Formula	Symmetry	Theory	Energy of formation [eV per atom]
Ca₂SrFrSiAs	R3̄m, #166	ML-r2SCAN meta-GGA	-0.75
BiSnO$_2$F	P2$_1$/m	ML-rev-vdW-DF2	-1.62
Rb$_6$Mn$_2$TiO$_2$F$_{10}$	I4/mmm	ML-r2SCAN+U+rVV10	-3.03
ordered Hg$_{0.5}$Zn$_{0.5}$S	I-42d	ML-r2SCAN meta-GGA	-0.60
LiBe$_2$AlTe$_4$	P-42$_1$m	ML-r2SCAN meta-GGA	-0.62
K$_2$LiSbBr$_6$	R-3	ML-r2SCAN+rVV10	-1.42
ZrCr15Mo19W24	Immm	ML-r2SCAN meta-GGA	0.06
Sr$_3$Ga$_2$O$_6$	R3c	ML-r2SCAN+U	-2.71
Zr2Ag3	I4/mmm	ML-r2SCAN meta-GGA	-0.03
Ba$_2$Ca$_{15}$Zn$_8$Ag$_{19}$Pt$_6$	I4/mcm	ML-r2SCAN meta-GGA	-0.46
TlPd$_2$TiO$_5$	P2$_1$/c	ML-r2SCAN meta-GGA	-1.50
Mg$_4$HgCd$_2$ZnSb$_{16}$	I222	ML-r2SCAN+rVV10	-0.10
Y$_4$Sc$_2$Si$_3$O$_{15}$	P1	ML-r2SCAN+rVV10	-3.67
Ge$_3$Zr$_2$Nb$_4$	P-3m1	ML-r2SCAN meta-GGA	-0.56
Ho$_{16}$TiRh$_4$Au$_3$	F-43m	ML-r2SCAN meta-GGA	-0.61
La$_2$Ti$_2$PN$_3$	P6$_3$/mmc	ML-DFT (PBEsol)	-1.53